Approximate values: calculated results with some random noise added.

For the dopant–vacancy binding energy (positive for a bound pair) of Cu migration by the vacancy mechanism in Au (Fm-3m, fcc, on Au's site, paired with a vacancy of Au), approximate r²SCAN yields 0.1 eV.
What does approximate r²SCAN give for the dopant–vacancy binding energy (positive for a bound pair) of vacancy-assisted diffusion of substitutional zirconium on copper sites in Cu? 0.37 eV.
Question: For vacancy-assisted diffusion of substitutional tantalum on molybdenum sites in Mo, what is the dopant–vacancy binding energy (positive for a bound pair) in approximate r²SCAN? Answer: about -0.03 eV.
Method: approximate r²SCAN; property: dopant–vacancy binding energy (positive for a bound pair); structure: vacancy-assisted diffusion of substitutional indium on tantalum sites in bcc Ta (No. 229); value: about 0.19 eV.
